Rough figures, taken from calculations and perturbed at random.

We report the approximate r2SCAN+rVV10 work of separation for Al3Sc (111)/C49-type TiSi2 (111) as about 2.21 J/m².
Estimated work of separation for F-43m GaP(110) on Pbam Pb3O4(100) (approximate r2SCAN+rVV10): about 1.49 J/m².
The entry for the R-3m B13C2 (01-12)/I4/m Nb5Te4 (100) interface records the approximate r2SCAN+rVV10 work of separation as 1.08 J/m².
For reference, the approximate r2SCAN+rVV10 work of separation for Fm-3m K2Te(110) on I4/mmm BaO2(001) is about 0.46 J/m².
For the work of separation of the P4/nmm Bi2OS2 (001)/P21/m HfSe3 (001) interface, approximate r2SCAN+rVV10 yields 0.8 J/m².
The value we adopt for the approximate r2SCAN+rVV10 work of separation of the P-6m2 LiPd (0001)/Fm-3m ZrN (100) interface is about 2.72 J/m².
The approximate r2SCAN+rVV10 value of the work of separation for Fm-3m PrH2(110) on Pnma Sr2Sn(100) (remark: this method failed a lab check: work of separation) is about 1.06 J/m².
